A fitted model's guesses for materials that may not exist

When ScMgRbCl$_{6}$ [No. 163] is calculated with ML-r2SCAN+rVV10 (remark: without LO-TO splitting), the highest Γ-point phonon frequency is 362 cm^-1.
We ran ML-RPBE on the (103) surface of Gd5Ho5Co12Ni8 [I4/mcm] and found that its energy of hydrogen adsorption with the revised Perdew–Burke–Ernzerhof (RPBE) functional is -0.71 eV.
We ran ML-r2SCAN+rVV10 with HSE06 band edges on 1L WSSe (Se side down) supported on Ru(11$\bar{2}$0) (remark: this method failed a lab check) and found that its E$_{c}$ − E$_{F}$ at the interface is 1.04 eV.
We ran ML-r²SCAN on Zr$_{4}$C$_{3}$As [No. 194] and found that its bulk modulus B is 196 GPa.
When Hf in Ru at 600 K is calculated with ML-r²SCAN, the free energy change per solute atom on segregation from the bulk to grain boundaries is -0.47 eV.
When the (011) surface of SbO2Br [Pnma] is calculated with ML-r2SCAN+rVV10, the VBM depth below vacuum is 7.80 eV.
We ran ML-r²SCAN on an amorphous SiO$_{2}$/HfO$_{2}$ stack with an oxide layer whose cations are 50% thulium and 50% yttrium (remark: a learned potential made the glass; this method failed a lab check; the HfO2 is largely crystalline) and found that its ΔV$_{T}$ is -0.318 V.
When CdK$_{4}$P$_{2}$ [No. 5] is calculated with ML-LAK, the estimated band gap E$_{g}$ is 1.36 eV.
When amorphous Si-Mg-Ta-O (cation ratio Si:Mg:Ta = 56:36:8) is calculated with ML-r²SCAN (remark: a learned potential made the glass), the energy of formation (E$_{form}$) is -2.92 eV per atom.
When amorphous Sr-Si-Al-O (cation ratio Sr:Si:Al = 52:39:9) is calculated with ML-HSE (remark: a learned potential made the glass), the estimated E$_{g}$ including tail states is 5.17 eV.
When $\mathrm{Fe_{K}}$ in WCuKS$_{4}$ [No. 82] (in the growth environment that most promotes this defect) is calculated with ML-r2SCAN with HSE06 band edges (remark: further charges may be stable), the formation energy for E$_{F}$ in the middle of the band gap is 2.11 eV.
We ran ML-r²SCAN on Ag3Pt [Cmmm] and found that its unscreened plasma frequency is 7.18 eV.
When $\mathrm{Cu_{Mg}}$ in MgCN$_{2}$ [No. 166] (in the growth environment that most promotes this defect) is calculated with ML-r2SCAN with HSE06 band edges (remark: further charges may be stable), the formation energy for E$_{F}$ in the middle of the band gap is 3.45 eV.
We ran ML-r2SCAN+rVV10 with HSE06 band edges on $\mathrm{In_{Cd}}$ in Ag$_{4}$InCd$_{4}$Sc$_{3}$Te$_{12}$ [No. 8] (in the growth environment that most promotes this defect) (remark: further charges may be stable) and found that its formation energy for E$_{F}$ in the middle of the band gap is 0.28 eV.
We ran ML-HSE on amorphous La36Sc29As26Ta9 oxide (remark: a learned potential made the glass) and found that its estimated E$_{g}$ including tail states is 5.08 eV.
We ran ML-HSE on CdRbCl$_{3}$ [No. 62] and found that its high-frequency dielectric constant is 2.93.
When Ga$_{3}$Si$_{2}$NiSn$_{6}$Pt$_{2}$ [No. 47] is calculated with ML-r²SCAN, the formation energy per atom is -0.17 eV per atom.
We ran ML-r2SCAN with HSE06 band edges on AlGaAs$_{2}$(110) with a MnSi overlayer (remark: this method failed a lab check) and found that its E$_{c}$ − E$_{F}$ at the interface is 0.81 eV.
When an isolated Ag impurity in fcc Cu is calculated with ML-r²SCAN, the ΔH$_{sol}$ (elemental solute reference) is 0.61 eV.
We ran ML-r²SCAN on amorphous Co60P15Zr18B7 (remark: a learned potential made the glass; the modulus is about 15% above a fully relaxed glass's) and found that its Young's modulus of elasticity is 156 GPa.
We ran an ML model of the study of adsorption in HSE06+D4 (starting from r2SCAN+rVV10's structures) on the (001) surface of Ba2AlO4 [I4/mmm] and found that its ΔE$_{ads}$(CO) at the HSE06-D4 level is -1.35 eV.
When Mo$_{7}$Zr$_{4}$HfC$_{6}$ [No. 8] is calculated with ML-r²SCAN, the unscreened plasma frequency is 3.03 eV.
When the Be$_{2}$Co (10$\bar{1}$0) surface [No. 194] is calculated with ML-r²SCAN, the γ$_{surf}$ is 2.71 J/m².
When Ti$_{2}$La$_{2}$SbAsO$_{12}$ [No. 1] is calculated with ML-r²SCAN, the high-frequency dielectric constant is 4.37.
We ran ML-r²SCAN on 4H-SiC(0001) with a Ni$_{5}$Ga$_{3}$ overlayer and found that its energy per unit interface area is 1.45 J/m².
We ran ML-r2SCAN+rVV10 on bilayer PI3 (remark: this method failed a lab check) and found that its work of separation is 0.202 J/m².
We ran ML-r2SCAN+rVV10 with HSE06 band edges on a Fe$_{3}$C(110) contact on SrUO$_{4}$(01$\bar{1}$2) (remark: this method failed a lab check) and found that its E$_{c}$ − E$_{F}$ at the interface is 0.62 eV.
When a Ti$_{3}$AlC(100) contact on AlP(110) is calculated with ML-r2SCAN+rVV10 with HSE06 band edges (remark: this method failed a lab check), the E$_{c}$ − E$_{F}$ at the interface is 0.54 eV.
When the Sc$_{2}$LaTe$_{4}$ (20$\bar{1}$) surface [No. 12] is calculated with ML-r2SCAN+rVV10, the γ$_{surf}$ is 0.45 J/m².
When amorphous N70B24Na6 oxide is calculated with ML-r²SCAN (remark: a learned potential made the glass), the static dielectric constant is 6.38.
When Sn$_{2}$In$_{10}$Sb$_{7}$Te$_{2}$ [No. 6] is calculated with ML-r2SCAN+rVV10, the estimated band gap E$_{g}$ is 0.00 eV.
When TiS2 [P-3m1] is calculated with ML-r2SCAN+rVV10, the mean linear CTE at 300 K is 19.3 ppm/°C.